Surrogate-model predictions

At the estimated HSE06 level, a Cr–Ba defect pair (Cr_i–Ba_Hf) in monoclinic HfO2 shows a binding energy (energy released on pairing) for (Ba_Hf–Cr_i)^{+2} from Ba_Hf^{-1} + Cr_i^{+3} of 2.09 eV. At the surrogate HSE06 level, a Fe–Ga defect pair (Fe_i–Ga_Zr) in monoclinic ZrO2 (remark: shallow levels aren't counted) shows a (+3/+2) charge transition level above the VBM of 0.29 eV. At the ML-estimated HSE06 level, Fe on Ga's site next to O on As's site in zinc-blende GaAs (F-43m) shows a binding energy (energy released on pairing) for neutral defects of 1.49 eV. At the ML-estimated HSE06 level, a Ti–P defect pair (Ti_Al–P_O) in corundum (Al2O3) shows a binding energy (energy released on pairing) for (P_O–Ti_Al)^{-1} from P_O^{-1} + Ti_Al^{0} of 0.5 eV. According to ML-predicted HSE06, a H–Cu defect pair (H_i–Cu_i) in 4H-SiC (P6_3mc) has a binding energy (energy released on pairing) for (Cu_i–H_i)^{0} from Cu_i^{+1} + H_i^{-1} of 1.19 eV. According to ML-estimated HSE06, a Zn–Ti defect pair (Zn_Ga–Ti_Ga) in ZnGaInO4 (P2/m) (ordered alloy structure) has a binding energy (energy released on pairing) for (Ti_Ga–Zn_Ga)^{+1} from Ti_Ga^{+1} + Zn_Ga^{0} of 0.14 eV. At the surrogate HSE06 level, a Sn–As defect pair (Sn_Al–As_Al) in wurtzite AlN (P6_3mc) shows a binding energy (energy released on pairing) for neutral defects of 0.65 eV. According to estimated HSE06, a vacancy–Cu defect pair (V_In–Cu_In) in bixbyite In2O3 (Ia-3) (remark: shallow levels aren't counted) has a (+2/+1) charge transition level above the VBM of 0.32 eV.